Surrogate-model predictions

compound, symmetry, system, method, result
polar orthorhombic HfO2, -, nearest-neighbor pair of a N atom at an interstitial site and Fe replacing a Hf atom, surrogate HSE06, binding energy of the complex formed via Fe_Hf(-2) + N_i(-1) → Fe_Hf–N_i(-3) -0.04 eV
4H-SiC, -, nearest-neighbor pair of a P atom occupying a Si site and As substituting for C, ML-predicted HSE06, binding energy (positive if they attract) (As_C(+1) + P_Si(+1) → As_C–P_Si(+2)) -0.42 eV
β-Si3N4, -, Re on Si's site next to interstitial Na, ML-HSE06, reaction energy gain for Re_Si(0) + Na_i(+1) → Re_Si–Na_i(+1) 0.36 eV
"hafnon, HfSiO4", -, interstitial F atom with Ga at a site normally held by Hf as its nearest neighbour, surrogate HSE06, E_B (neutral) 1.55 eV
wurtzite BeO, P63mc, vacancy left by a missing Be atom paired with Fe substituting for Be at nearest-neighbour distance, estimated HSE06, binding energy (positive if they attract) (between neutral defects) 3.26 eV
β-Ga2O3, -, substitutional F on the O site adjacent to the Zr-on-Ga substitution, surrogate HSE06, binding energy (positive if they attract) (Fermi level at the host's own trapped hole's level) -0.62 eV
hexagonal BN, -, first-neighbour pair formed by the As_N substitutional defect and interstitial Cu, ML-estimated HSE06, energy gain upon As_N(0) + Cu_i(+1) → As_N–Cu_i(+1) 0.72 eV
cubic BAs, -, Ag_B-Al_B pair, ML-predicted HSE06, charge-neutral pair binding energy 0.16 eV
A-La2O3, -, Al_La substitutional defect with one Mo atom in place of a host La atom as its nearest neighbour, ML-HSE06, binding energy for Al_La(-1) + Mo_La(-2) → Al_La–Mo_La(-3) 0.32 eV
zinc-blende GaAs, -, Se on As's site next to interstitial Cu, ML-estimated HSE06, binding energy (positive if they attract) (between neutral defects) 0.58 eV
baddeleyite (ZrO2), -, Ca on Zr's site next to interstitial Cl, ML-estimated HSE06, binding energy (attraction positive) for Ca_Zr(0) + Cl_i(+1) → Ca_Zr–Cl_i(+1) 1.06 eV
zinc-blende CdTe, -, P on Te's site next to interstitial C, ML-HSE06, "binding energy, neutral complex from neutral partners 1.17 eV"
"Hf0.5Zr0.5O2 in hafnia's polar orthorhombic form, with Hf and Zr in alternate (001) planes", -, Ag on Zr's site next to C on Hf's site, ML-estimated HSE06, binding energy (positive if they attract) (between neutral defects) 1.49 eV
alpha-quartz SiO2, P3221, interstitial O atom as a nearest neighbour of Sc occupying one Si site, ML-estimated HSE06, charge-conserving binding energy for Sc_Si(0) + O_i(0) → Sc_Si–O_i(0) 1.89 eV
"crystalline InGaZnO4, with Ga and Zn ordered in rows", -, nearest-neighbor pair of Cd at a Zn site and an As_O substitution, ML-predicted HSE06, binding energy (positive if they attract) (Fermi level at mid-gap) 0.15 eV
theta-Al2O3, C2/m, nearest-neighbour pair of one Ta atom in place of a host Al atom and Ga substituting for Al, ML-predicted HSE06, binding energy of the -1 complex 0.26 eV
bixbyite In2O3, -, first-neighbour pair formed by As on the In sublattice and the Ca_In substitutional defect, surrogate HSE06, binding energy with pair and constituents neutral 2.47 eV
rutile TiO2, -, "Cu at a Ti site next to an extra, interstitial H atom", surrogate HSE06, binding energy for Cu_Ti(-1) + H_i(+1) → Cu_Ti–H_i(0) 0.34 eV
fluorite CeO2, -, nearest-neighbor pair of a Mn_i interstitial and B replacing a Ce atom, estimated HSE06, binding energy (positive if they attract) (B_Ce(-1) + Mn_i(-1) → B_Ce–Mn_i(-2)) 1.87 eV
zinc-blende AlAs, -, one N atom in place of a host As atom and Se on the As sublattice side by side, ML-estimated HSE06, fixed-charge binding energy (q = +1) 0.04 eV
rock-salt MgO, -, La_Mg-Li_Mg complex, ML-estimated HSE06, defect-pair binding energy for La_Mg(+1) + Li_Mg(0) → La_Mg–Li_Mg(+1) 0.31 eV
alpha-quartz GeO2, -, one P atom in place of a host O atom directly beside substitutional Mo on the Ge site, ML-estimated HSE06, charge-neutral pair binding energy 1.58 eV
rutile SnO2, P42/mnm, Sn on the O sublattice next to an extra Cr atom between lattice sites, ML-predicted HSE06, binding energy associated with Sn_O(+1) + Cr_i(+2) → Sn_O–Cr_i(+3) 0.61 eV
zinc-blende GaP, F-43m, As-on-Ga substitution paired with the W_Ga substitutional defect at nearest-neighbour distance, ML-HSE06, binding energy for As_Ga(0) + W_Ga(0) → As_Ga–W_Ga(0) 0.33 eV
diamond-cubic Ge, Fd-3m, nearest-neighbour configuration of the C-on-Ge substitution and a single Na interstitial, ML-predicted HSE06, binding energy in the neutral charge state -0.13 eV
wurtzite ZnO, P63mc, Ca substituting for Zn next to an O atom at an interstitial site, ML-estimated HSE06, binding energy (positive if they attract) (Fermi level at the conduction band's bottom) 0.27 eV
diamond cubic Si, Fd-3m, V_Si-Ni_i complex, ML-estimated HSE06, energy gain upon v_Si(-2) + Ni_i(0) → v_Si–Ni_i(-2) 1.5 eV
2H-WS2, P63/mmc, C_S-Sb_W pair, ML-estimated HSE06, binding energy associated with C_S(0) + Sb_W(-1) → C_S–Sb_W(-1) 0.3 eV
wurtzite AlN, -, Sr_Al-Sr_Al pair, estimated HSE06, fixed-charge binding energy (q = 0) 0.51 eV
fluorite CaF2, -, Ag-on-Ca substitution adjacent to Se on the F sublattice, ML-HSE06, charge-conserving binding energy for Ag_Ca(-1) + Se_F(0) → Ag_Ca–Se_F(-1) 1.11 eV
diamond, -, nearest-neighbor pair of Mg in place of one C atom and an Au_C substitution, ML-HSE06, complex binding energy with E_F at the valence band's top 5.49 eV
rhombohedral LaAlO3, -, lithium on the aluminum site paired with substitutional magnesium on the aluminum sublattice, ML-predicted HSE06, binding energy (attraction positive) for Li_Al(+1) + Mg_Al(0) → Li_Al–Mg_Al(+1) 0.58 eV